Estimates from a network trained on simulations for materials that may not exist.

With ML-r2SCAN+rVV10, we obtain for the Te_Se + Se_Te antisite pair in ordered Sb2Se2.25Te0.75 (P-1, #2) (charge: 0) a formation energy of a close antisite pair of 0.03 eV. Calculations on the Co_Pt + Pt_Co antisite pair in YCoPtAu (P21/m, #11) (charge: 0) with ML-r2SCAN yield a formation energy of a close antisite pair of 0.37 eV. Calculations on S and Bi on each other's sites in BiS (Fm-3m) (charge: 0) with ML-r2SCAN yield a formation energy of a close antisite pair of 1.38 eV. With ML-r2SCAN, we obtain for the Pt_In + In_Pt antisite pair in TiPt4In (F-43m, #216) (charge: 0) a formation energy of a close antisite pair of 0.97 eV.